# Learned estimates of DFT results (not first-principles results)

When cobalt nickel phosphide (Co<sub>2</sub>Ni<sub>12</sub>P<sub>7</sub>) in P-6, No. 174 is calculated with ML-r²SCAN, the cohesive energy is 4.7 eV/atom.

We ran ML-r2SCAN+rVV10 on Sc2ThGe7Te12 in C2/m and found that its cohesive energy is 3.8 eV/atom.

We ran ML-r2SCAN+rVV10 on Cs2Bi8Te15O2 in P-1 and found that its cohesive energy is 2.9 eV/atom.

We ran ML-r2SCAN+rVV10 on Si2O3Cl2 in I-42d and found that its cohesive energy is 5.4 eV/atom.

When MgRhIn<sub>2</sub> intermetallic in Fm-3m, No. 225 is calculated with ML-r²SCAN, the cohesive energy is 3.3 eV/atom.

We ran ML-r²SCAN on Ba2 Cl1 In2 Se5 in Pm, No. 6 and found that its cohesive energy is 3.8 eV/atom.

When barium gallium aluminum oxide (Ba<sub>6</sub>Ga<sub>2</sub>Al<sub>4</sub>O<sub>15</sub>) in P2/c, No. 13 is calculated with ML-r²SCAN, the cohesive energy is 5.8 eV/atom.

When potassium silver tin telluride (KAgSnTe<sub>2</sub>) in Pnma, No. 62 is calculated with ML-r2SCAN+rVV10, the cohesive energy is 3.1 eV/atom.

When CaLu<sub>5</sub> intermetallic in Amm2, No. 38 is calculated with ML-r²SCAN, the cohesive energy is 4.0 eV/atom.

When Ge7 Mg2 Se1 in I-4m2, No. 119 is calculated with ML-r2SCAN+rVV10, the cohesive energy is 3.7 eV/atom.

When lead beryllium selenide (PbBe<sub>31</sub>Se<sub>32</sub>) in P-43m, No. 215 is calculated with ML-r²SCAN, the cohesive energy is 4.0 eV/atom.

We ran ML-r²SCAN on Be1 C1 O2 Sc2 in P1, No. 1 and found that its cohesive energy is 6.5 eV/atom.

When CoAu5 in F-43m is calculated with ML-r²SCAN, the cohesive energy is 3.4 eV/atom.

When Sr<sub>2</sub>Cu<sub>3</sub>SnIn<sub>4</sub> intermetallic in P2<sub>1</sub>/m, No. 11 is calculated with ML-r²SCAN, the cohesive energy is 3.1 eV/atom.

We ran ML-r²SCAN on yttrium tantalum aluminum arsenide (Y<sub>4</sub>Ta<sub>2</sub>Al<sub>3</sub>As<sub>3</sub>) in C2/c, No. 15 and found that its cohesive energy is 5.2 eV/atom.

We ran ML-r²SCAN on MgY2SiAs4 in I-4 and found that its cohesive energy is 4.2 eV/atom.